Estimates, from a fitted model

Columns: ML-estimated indentation hardness [GPa]; ML-estimated total thermal conductivity [W/(m K)]
Cu-Pt compound Cu2Pt: 3.3, 170
Ca-Ce-Pd-K compound Ca0.25Ce0.75PdK11: 0.25, 25
nickel oxide Ni2O: 4.5, 24
Cu2ZnSn0.81Ge0.19Se4: 2.5, 3.1
Cl0.9Ge0.1: 0.74, 1.3
Fe-Ga-Ni-Ag compound FeGaNiAg: 2.6, 30
P3N2: 10, 32
cadmium zirconium oxide CdZrO3: 6.3, 5.2